Please note that all values here are machine-learned estimates of the indicated method's results, not actual calculations or measurements. Some random noise has been added.

In this work, the full dissociation energy (cost of separating the cluster into a vacancy and individual dopants, all neutral) for a single As2P2V defect in Si (Fd-3m) at the surrogate HSE06 level is 6.98 eV.
We report the surrogate HSE06 total binding energy for a vacancy with one Be and three Sb on neighbouring lattice sites in Si (Fd-3m) (remark: all defects neutral) as 6.89 eV.
[surrogate HSE06] The pair binding energy (neutral charge states, negative if unbound) for Sb substituting for Ge and substitutional Li on the Ge site side by side in SiGe, ordered as zinc blende (the real alloy is random) is 1.03 eV.
Note on SiGe, ordered as zinc blende (the real alloy is random) containing the La-on-Ge substitution and Cu at a site normally held by Ge as nearest neighbours: binding energy (drop in energy from two distant neutral defects to one neutral pair) with surrogate HSE06 is about 1.30 eV.
Property: interstitial trapping energy; system: the dopant-decorated vacancy SbV in Ge (Fd-3m) with the Ni interstitial attached (remark: all defects neutral); surrogate HSE06 value: 2.9 eV.
The pair binding strength (energy by which the neutral pair lies below its separate neutral constituents) for the nearest-neighbour configuration of As substituting for Ge and the W_Ge substitutional defect in SiGe, ordered as zinc blende (the real alloy is random), according to surrogate HSE06, is 1.7 eV.
The surrogate HSE06 result for the interstitial detachment energy (cost of moving the added interstitial far from the cluster, all species neutral) of the dopant-decorated vacancy Al4V in germanium after capturing interstitial Ta is 2.8 eV.
Surrogate HSE06 capture energy (drop in energy on adding one neutral interstitial to the neutral cluster) for one Pt atom in an interstitial position attached to the vacancy-dopant cluster Al3V in silicon: about 3.3 eV.
In this work, the total association energy (energy released when the vacancy and all dopants come together, all species neutral) for a vacancy whose nearest neighbours include one Al and one Ge in silicon at the surrogate HSE06 level is 2.09 eV.
Density functional theory with surrogate HSE06 puts the pair dissociation energy (energy needed to split the neutral pair into isolated neutral defects) for SiGe with Nb at an interstitial site sitting right next to Fe substituting for Si at 2.3 eV.
Result for the complex formed when an interstitial Al atom joins a cluster of four Si substituted next to a vacancy in germanium (remark: all defects neutral), surrogate HSE06 level, binding energy of the added interstitial: 5.70 eV.
